At the ML-HSE06 level, the (1 0 0) surface plane of CsTlCdSe₂ (C2/m) (from the bulk band edges) shows an ionization energy of 4.0 eV.